Values estimated by a neural network (not simulated directly).

According to ML-r²SCAN, Co₂TiMg (P4/mmm) has a formation energy of -0.14 eV per atom.
According to ML-r²SCAN, Y5Ru2 (C2/c) has a plasma frequency of 1.79 eV.
At the ML-r2SCAN+rVV10 level, amorphous Ge46Se43Te11 (remark: a learned potential made the glass) shows a formation energy of -0.10 eV/atom.
According to ML-r2SCAN+U+rVV10, NiTc2O8 (C2/m) has an estimated band gap of 3.00 eV.
According to ML-r²SCAN, KSc2Ge2Ru5 (P21) has an estimated band gap of 0.00 eV.
At the ML-r²SCAN level, a pair of Mg_Al and Al_Mg antisite defects in Al₂MgN₂ (P6₃/mmc) (charge: 0) shows an energy to exchange two nearby atoms of 1.31 eV.
According to ML-r2SCAN with HSE06 band edges, Ag_Hf in zircon-type HfSiO₄ (remark: further charges may be stable) has a transition level above valence band (0/-1) of 1.39 eV.
According to ML-HSE06 + SOC, In0.0625Al0.25Ga0.6875As/GaAs0.75P0.125Sb0.125 on GaAs(001) (remark: this method failed a lab check) has a hole barrier from the first layer into the second of -0.27 eV.
According to ML-HSE06 + SOC, the InAs/Hg₀.₃₇₅Zn₀.₁₂₅Cd₀.₅Se₀.₅₆₂₅Te₀.₄₃₇₅ interface, (001) orientation, at the in-plane lattice constant of InP (remark: this method failed a lab check) has a hole barrier from the first layer into the second of 0.05 eV.
According to ML-HSE06, Alᵢ in Al₂MgC₂ (Cmce) (remark: further charges may be stable) has a transition level above valence band (0/-1) of 2.33 eV.
At the ML-r2SCAN+rVV10 level, BiCu₃Te₄(111̄) surface (C2/m) shows a surface energy of 0.36 J/m².
According to ML-r2SCAN+rVV10, hexagonal Ti(101̄0) on cubic CoCr₂O₄(110), coincidence cell 2 (remark: this method failed a lab check) has a work of separation of 4.33 J/m².
According to ML-r²SCAN, Zn₄VNbSi₂(112) surface (P4/mmm) has a work function of 4.51 eV.
At the ML-r²SCAN level, Ga₃Ti₄Ge₉Te₆S₃ (Pnma) shows a plasma frequency of 1.55 eV.
At the ML-r²SCAN level, Co₄Si (Fmmm) shows an estimated band gap of 0.00 eV.
According to ML-r2SCAN+rVV10, Hf₀.₈Mg₀.₁₂Sr₀.₀₈O₁.₀₅₅N₀.₄₉₇ glass (remark: a learned potential made the glass) has a density of 8.80 g/cm³.